A machine-learned model estimated all of the following values to approximate the stated functional; they are not calculations or measurements. Some random noise has been added.

This section concerns the first-neighbour pair formed by the P-on-Ge substitution and Na on a host lattice site in germanium, whose defect-pair binding energy (all species neutral, positive for attraction) in surrogate HSE06 is 1.6 eV.
The surrogate r2SCAN result for the solute segregation energy (energy with the dopant at its preferred interface site less that with it in the semiconductor) of the YPb2/Si(111) heterointerface hosting Te substituting for Si (remark: an idealized interface) is about -1.7 eV.
At the surrogate HSE06 level, the pairwise binding energy for CaF2 (Fm-3m) containing a single Ca vacancy and Se substituting for F as nearest neighbours (remark: all defects neutral) is 4.2 eV.
The entry for the Cr-on-Al substitution and the Ge_Al substitutional defect side by side in Al2O3 (C2/m) records the surrogate HSE06 binding energy (energy released when two neutral defects form a neutral pair) as 0.8 eV.
Result for the first-neighbour pair formed by the Nb-on-Si substitution and substitutional Zr on the Ge site in SiGe, ordered as zinc blende (the real alloy is random), surrogate HSE06 level, pair binding energy (neutral charge states, negative if unbound): 2.9 eV.
Going by surrogate r2SCAN, the segregation energy (final minus initial energy as the dopant leaves the semiconductor interior for the best interface site) for Sn on a host lattice site at the boundary between SiGe(110) and a film of Hf5Sn3 (relaxed from COD 1523285) (remark: an idealized interface) should be about -1.00 eV.
For Pb(001)/rock salt-type TaN(110) with an amount of B equivalent to 1.44 ML between film and substrate (remark: not checked against measurements), the interfacial work of separation (both surfaces relaxed, impurity retained by the one that binds it more strongly) expected from surrogate r2SCAN is 1.01 J/m².
With the surrogate HSE06 functional, the defect binding energy (pair and separate parts all uncharged, positive means bound) for one Ca atom in place of a host Ti atom and a vacancy on the O sublattice side by side in anatase TiO2 works out to about 4.16 eV.
For a monovacancy with two Bi substituted in its first shell in germanium with one Ni atom in an interstitial position attached, the neutral-interstitial binding energy at the surrogate HSE06 level of theory is 2.3 eV.
For the pair binding energy for bulk hexagonal BN containing interstitial C and a single Si atom replacing N as nearest neighbours (remark: all defects neutral), the surrogate HSE06 value is about 4.9 eV.
We consider a layer of Ni(111) on a substrate of Hf-ended orthorhombic perovskite-type SrHfO3(101) with an amount of O equivalent to 1/3 ML sandwiched between them (remark: not checked against measurements), for which the surrogate r2SCAN relaxed interfacial work of separation is 0.6 J/m2.
Surrogate r2SCAN predicts the energy of segregation (dopant at the optimal interface site minus dopant in the semiconductor) for C on the Ge sublattice at the junction of YB2 (relaxed from COD 1510853) and Ge(001) (remark: an idealized interface) to be -0.3 eV.
Within surrogate r2SCAN, the interfacial dopant segregation energy for Zn on a host lattice site at the boundary between Si(111) and a film of CoSi2 (remark: an idealized interface) comes to -1.4 eV.
The surrogate HSE06 prediction for the complex binding energy (sum of the two neutral formation energies minus that of the neutral pair) of an extra Zr atom on the monolayer and Si at a site normally held by Se on neighbouring sites in monolayer WSe2 is about 1.5 eV.
For Cl on the Se sublattice and substitutional Ba on the Mo site in adjacent positions in the monolayer MoSe2 lattice, surrogate HSE06 gives the binding energy (cost of moving the two defects far apart, all species neutral) as 2.00 eV.
Within surrogate r2SCAN, the best-site segregation energy for the Cr interstitial at the plane of contact between Pd3B and Si(001) (remark: an idealized interface) comes to -2.4 eV.
